Estimated by a model fitted to DFT

compound & theory & remark & work of separation [J m-2] \\
\hline
tetragonal ZrSiSe (001) grown on monoclinic NbSb2 (10-1) & ML-r2SCAN+rVV10 & - & 0.5 \\
cubic V3Si (110) grown on tetragonal TiAl (001) & ML-r2SCAN+rVV10 & - & 4.45 \\
Fm-3m Ir(111) on Ia-3 AgSbF6(100) & ML-r2SCAN+rVV10 & this method failed a lab check: work of separation & 1.13 \\
trigonal Ta2C (01-11) grown on tetragonal Pd4S (100) & ML-r2SCAN+rVV10 & - & 3.95 \\
Cmcm CrB(111) on Pnma Cr3C(001) & ML-r2SCAN+rVV10 & - & 6.26 \\
P-6m2 WN(0001) on P-3m1 SrMg2Sb2(0001) & ML-r2SCAN+rVV10 & this method failed a lab check: work of separation & 2.34 \\
marcasite-type NiSb2 (010) grown on ferroelectric orthorhombic ZrO2 (100) & ML-r2SCAN+rVV10 & this method failed a lab check: work of separation & 0.42 \\
L12 NbIr3 (110) grown on rhombohedral LaCuO3 (01-12) & ML-r2SCAN+rVV10 & - & 4.75 \\
monoclinic MoO2 (100) grown on trigonal GaPO4 (0001) & ML-r2SCAN+rVV10 & this method failed a lab check: work of separation & 2.05 \\
orthorhombic HfSi2 (010) grown on orthorhombic V6Si5 (010) & ML-r2SCAN+rVV10 & - & 3.81 \\
Fm-3m TiN(100) on Cmcm LaRh(111) & ML-r2SCAN+rVV10 & - & 1.53 \\
cubic Rb2PbCl6 (110) grown on tetragonal LaOF (001) & ML-r2SCAN+rVV10 & - & 0.67 \\
P-6m2 LiPd(10-10) on P-3m1 Ba5Nb4O15(0001) & ML-r2SCAN+rVV10 & this method failed a lab check: work of separation & 1.33 \\
cubic ScPtSb (110) grown on cubic BeSe (110) & ML-r2SCAN+rVV10 & - & 0.7 \\
bcc Nb (110) grown on cubic LaPd3 (100) & ML-r2SCAN+rVV10 & - & 4.3 \\
orthorhombic YCuS2 (100) grown on anti-Ruddlesden-Popper Ca4P2O (110) & ML-r2SCAN+rVV10 & - & 0.48 \\